Surrogate-model predictions for possibly hypothetical materials (not simulated directly).

La7Al5Sn4Ir (space group C2/m) by ML-DFT-r2SCAN → P(EF) 6 %